Estimated by a model fitted to DFT

{"formula": "silicon-I", "case": "Cu–Te defect pair (Cu_{i}–Te_{Si})", "xc": "ML-predicted hybrid DFT (HSE06)", "complex binding energy for Te_{Si} (q = 0) + Cu_{i} (q = 0) ⇌ (Te_{Si}-Cu_{i}) (q = 0) (energy released on pairing) [eV]": 0.61}
{"formula": "monoclinic hafnium dioxide", "sg": "P21/c, No. 14", "case": "Li–F defect pair (Li_{i}–F_{O})", "xc": "ML-hybrid DFT (HSE06)", "complex binding energy for neutral pair from neutral constituents (energy released on pairing) [eV]": 0.73}
{"formula": "ordered Hf0.5Zr0.5O2", "sg": "Pc, No. 7", "case": "Sc–Be defect pair (Sc_{Zr}–Be_{Zr}), alloy with ordered site occupancy", "xc": "estimated hybrid DFT (HSE06)", "complex binding energy for Be_{Zr} (q = 0) + Sc_{Zr} (q = -1) ⇌ (Be_{Zr}-Sc_{Zr}) (q = -1) (energy released on pairing) [eV]": 0.82}
{"formula": "h-boron nitride", "sg": "P63/mmc, No. 194", "case": "Li–Ga defect pair (Li_{i}–Ga_{B})", "xc": "estimated hybrid DFT (HSE06)", "complex binding energy for Ga_{B} (q = 0) + Li_{i} (q = -1) ⇌ (Ga_{B}-Li_{i}) (q = -1) (energy released on pairing) [eV]": 3.23}
{"formula": "theta-Al2O3", "sg": "C2/m", "case": "B on Al's site next to Zr on Al's site", "xc": "ML-hybrid DFT (HSE06)", "complex binding energy for neutral pair from neutral constituents (energy released on pairing) [eV]": 0.47}
{"formula": "ceria (cerium(IV) oxide)", "case": "H–Cl defect pair (H_{i}–Cl_{O})", "xc": "estimated hybrid DFT (HSE06)", "complex binding energy for neutral pair from neutral constituents (energy released on pairing) [eV]": 0.21}
{"formula": "cubic indium(III) phosphide", "sg": "F-43m, No. 216", "case": "O–Sb defect pair (O_{i}–Sb_{In})", "xc": "surrogate hybrid DFT (HSE06)", "complex binding energy for neutral pair from neutral constituents (energy released on pairing) [eV]": 0.16}
{"formula": "zinc-blende GaAs", "sg": "F-43m", "case": "In on Ga's site next to Ta on Ga's site", "xc": "ML-estimated hybrid DFT (HSE06)", "complex binding energy for neutral pair from neutral constituents (energy released on pairing) [eV]": 0.06}
{"formula": "4H-silicon carbide", "sg": "P63mc, No. 186", "case": "Si–Mg defect pair (Si_{C}–Mg_{Si})", "xc": "ML-hybrid DFT (HSE06)", "complex binding energy for Mg_{Si} (q = -1) + Si_{C} (q = 0) ⇌ (Mg_{Si}-Si_{C}) (q = -1) (energy released on pairing) [eV]": 0.72}
{"formula": "monoclinic zirconium oxide", "sg": "P21/c, No. 14", "case": "Ni–Ca defect pair (Ni_{i}–Ca_{Zr})", "xc": "ML-estimated hybrid DFT (HSE06)", "complex binding energy for neutral pair from neutral constituents (energy released on pairing) [eV]": 4.24}
{"formula": "carbon (C)", "sg": "Fd-3m, No. 227", "case": "N–Si defect pair (N_{i}–Si_{C})", "xc": "ML-hybrid DFT (HSE06)", "complex binding energy for Fermi energy at mid-gap (energy released on pairing) [eV]": 0.29}
{"formula": "quartz (silicon dioxide)", "sg": "P3221, No. 154", "case": "Cu–Zn defect pair (Cu_{i}–Zn_{Si})", "xc": "estimated hybrid DFT (HSE06)", "complex binding energy for Zn_{Si} (q = 0) + Cu_{i} (q = +1) ⇌ (Zn_{Si}-Cu_{i}) (q = +1) (energy released on pairing) [eV]": 3.22}